Estimated by a model fitted to DFT

{"compound": "bulk 2H-WSe2", "system": "Zr_int in the +2 charge state", "method": "ML-estimated r2SCAN", "rate-limiting migration barrier [eV]": 1.83}
{"compound": "quartz-type GeO2", "system": "Cr_i with charge +1", "method": "surrogate r2SCAN", "long-range migration barrier [eV]": 0.24}
{"compound": "zinc-blende CdTe", "system": "Zr on Cd moving with a neighbouring V_Cd carrying total charge -2", "method": "surrogate r2SCAN", "activation energy for migration [eV]": 1.35}
{"compound": "Y2O3", "system": "Cl on the O site paired with a O vacancy in charge state +3, bixbyite", "method": "estimated HSE06", "migration barrier [eV]": 1.52}